Surrogate-model predictions for real and hypothetical materials (not first-principles results).

## Zn₂Rh₃P [R-3m, #166]
ML-r2SCAN results
phonon-limited resistivity at 300 K: 24.8 μΩ cm

## MnAuNbS₄ [P3m1, #156]
ML-PBEsol results
phonon-limited resistivity at 300 K: 121 μΩ cm

## Sc₂AlB₂ [P-6m2, #187]
ML-r2SCAN results
phonon-limited resistivity at 300 K: 19.7 μΩ cm

## Cr₄Os₉Pd₂₄Pt₈Au₃ [P-3m1, #164]
ML-r2SCAN results
phonon-limited resistivity at 300 K: 36.5 μΩ cm

## Hf₂GeN₄ [Pmm2, #25]
ML-PBEsol results
phonon-limited resistivity at 300 K: 47 μΩ cm

## Hf₄GaNi [I422, #97]
ML-r2SCAN results
phonon-limited resistivity at 300 K: 99 μΩ cm

## YZrPSe [R3m]
ML-PBEsol + SOC results
phonon-limited resistivity at 300 K: 31.1 μΩ cm

## palladium monogermanide [Pnma, #62]
ML-r2SCAN results
phonon-limited resistivity at 300 K: 15.6 μΩ cm

## HfMoB [Cmcm, #63]
ML-r2SCAN results
phonon-limited resistivity at 300 K: 15.5 μΩ cm

## niobium nitride [P6₃/mmc, #194]
ML-PBEsol results
phonon-limited resistivity at 300 K: 16.0 μΩ cm

## Mn₂GaNiSb₂ [Amm2, #38]
ML-r2SCAN results
phonon-limited resistivity at 300 K: 49 μΩ cm

## CsCl-type PrMg
ML-r2SCAN results
phonon-limited resistivity at 300 K: 57 μΩ cm

## Mg2CuGa5 [P4/mmm]
ML-r2SCAN results
phonon-limited resistivity at 300 K: 8.1 μΩ cm

## Y₂AuSi [Amm2, #38]
ML-r2SCAN results
phonon-limited resistivity at 300 K: 60 μΩ cm

## Hf3SiC2 [P63/mmc]
ML-r2SCAN results
phonon-limited resistivity at 300 K: 20.4 μΩ cm

## Hf₃CP [Cmcm, #63]
ML-r2SCAN results
phonon-limited resistivity at 300 K: 32.5 μΩ cm

## La₅CuBi₃ [P6₃/mcm, #193]
ML-r2SCAN results
phonon-limited resistivity at 300 K: 142 μΩ cm

## Sc₆FeN₄ [I4/mmm, #139]
ML-r2SCAN results
phonon-limited resistivity at 300 K: 27.5 μΩ cm

## SrTi [Cmcm, #63]
ML-PBEsol + SOC results
phonon-limited resistivity at 300 K: 78 μΩ cm

## Zr₂B₂C [R-3m, #166]
ML-PBEsol results
phonon-limited resistivity at 300 K: 6.9 μΩ cm

## Sr₂Ir₅B₄ [Cm, #8]
ML-r2SCAN results
phonon-limited resistivity at 300 K: 61 μΩ cm

## In5Zr3N8 [R-3m]
ML-r2SCAN results
phonon-limited resistivity at 300 K: 42.4 μΩ cm

## PbPt4Rh3O8 [R-3m]
ML-r2SCAN results
phonon-limited resistivity at 300 K: 68 μΩ cm

## ditantalum nitride [P-31m, #162]
ML-r2SCAN results
phonon-limited resistivity at 300 K: 28.5 μΩ cm

## Hf₂TaC₂ [C2/m, #12]
ML-PBEsol results
phonon-limited resistivity at 300 K: 19.5 μΩ cm

## Gd₄In₅Sn₆Os₂ [Fm-3m, #225]
ML-r2SCAN results
phonon-limited resistivity at 300 K: 87 μΩ cm

## Sr₂Al₃Cu₆Se₉S₆ [Fmmm, #69]
ML-r2SCAN results
phonon-limited resistivity at 300 K: 114 μΩ cm

## ZrV₂Fe₁₂Ru₂ [P4/nmm, #129]
ML-PBEsol results
phonon-limited resistivity at 300 K: 33.2 μΩ cm

## La₂PdAuZn₄ [Amm2, #38]
ML-r2SCAN results
phonon-limited resistivity at 300 K: 55 μΩ cm

## Mg4MnBiPdRh3 [I4/m]
ML-PBEsol results
phonon-limited resistivity at 300 K: 18.8 μΩ cm

## NaCa₃Hf₄P₈ [R-3m, #166]
ML-PBEsol results
phonon-limited resistivity at 300 K: 31.8 μΩ cm

## FeCo₅Ga₄ [P4/mmm, #123]
ML-PBEsol results
phonon-limited resistivity at 300 K: 12.1 μΩ cm